{"compound": "Cs3Sr2MgCl9 (cesium strontium magnesium chloride)", "space_group": "P-3m1, No. 164", "method": "ML-r²SCAN+rVV10", "mean electron mass [m_e]": 0.40}
{"compound": "K5Li2Cu2H9", "space_group": "Fddd", "method": "ML-DFT-r2SCAN", "mean electron mass [m_e]": 0.68}
{"compound": "NaBr3 (sodium bromide)", "space_group": "Pnma, No. 62", "method": "ML-r²SCAN+rVV10", "mean electron mass [m_e]": 3.5}
{"compound": "CeBr3Cl", "space_group": "C2/m, No. 12", "method": "ML-r²SCAN+rVV10", "mean electron mass [m_e]": 36}
{"compound": "Cr4Y2NaKO16", "space_group": "P-4, No. 81", "method": "ML-DFT-r2SCAN", "mean electron mass [m_e]": 4.1}
{"compound": "RbFrZrO2S", "space_group": "P21/m", "method": "ML-r²SCAN+rVV10", "mean electron mass [m_e]": 0.73}
{"compound": "Y2SnS4 (yttrium tin sulfide)", "space_group": "Fd-3m, No. 227", "method": "ML-r²SCAN+rVV10", "mean electron mass [m_e]": 0.66}
{"compound": "Na5GeAs3", "space_group": "P2_1/c, No. 14", "method": "ML-DFT-r2SCAN", "mean electron mass [m_e]": 0.82}
{"compound": "Mn2InMoF12 (manganese indium molybdenum fluoride)", "space_group": "R-3m, No. 166", "method": "ML-DFT-r2SCAN", "mean electron mass [m_e]": 5.5}
{"compound": "HgNa2GeO4", "space_group": "Pmn2_1, No. 31", "method": "ML-DFT-r2SCAN", "mean electron mass [m_e]": 0.36}
{"compound": "Pb5SnCl12 (lead tin chloride)", "space_group": "C2, No. 5", "method": "ML-r²SCAN+rVV10", "mean electron mass [m_e]": 0.87}
{"compound": "C10H12ClNO2", "space_group": "P-1, No. 2", "method": "ML-r²SCAN+rVV10", "mean electron mass [m_e]": 6.5}
{"compound": "Be2Cr3SnBRh2O12", "space_group": "P-1, No. 2", "method": "ML-r²SCAN+U", "mean electron mass [m_e]": 4.2}
{"compound": "Bi3GaS6 (bismuth gallium sulfide)", "space_group": "Cmc2_1, No. 36", "method": "ML-r²SCAN+rVV10", "mean electron mass [m_e]": 0.53}
{"compound": "Rb5ICl4", "space_group": "C2/c", "method": "ML-r²SCAN+rVV10", "mean electron mass [m_e]": 0.42}
{"compound": "Gd2NiGaO6", "space_group": "C2/m", "method": "ML-r²SCAN+U", "mean electron mass [m_e]": 2.09}
{"compound": "Mg12Zn4Cu3O19 (magnesium zinc copper oxide)", "space_group": "Fmmm, No. 69", "method": "ML-r²SCAN+U", "mean electron mass [m_e]": 4.3}
{"compound": "W2SrFeS6", "space_group": "R3", "method": "ML-r²SCAN+U", "mean electron mass [m_e]": 4.4}
{"compound": "C4H10Br2N6O4Zn", "space_group": "P21/c", "method": "ML-r²SCAN+rVV10", "mean electron mass [m_e]": 5.0}
{"compound": "PbSn2O4 (lead tin oxide)", "space_group": "P4_2/mbc, No. 135", "method": "ML-DFT-r2SCAN", "mean electron mass [m_e]": 0.48}
{"compound": "Ba4Li2CuSiWN7", "space_group": "I-42m, No. 121", "method": "ML-r²SCAN+rVV10", "mean electron mass [m_e]": 0.94}
{"compound": "FrCdCl6 (francium cadmium chloride)", "space_group": "P-1, No. 2", "method": "ML-r²SCAN+rVV10", "mean electron mass [m_e]": 10.5}
{"compound": "Cu2ZrSe3 (copper zirconium selenide)", "space_group": "C2/m, No. 12", "method": "ML-HSE06 + spin-orbit coupling", "mean electron mass [m_e]": 0.74}
{"compound": "Ba4Mg3Zn2Ge6Se21", "space_group": "Cc", "method": "ML-r²SCAN+rVV10", "mean electron mass [m_e]": 0.90}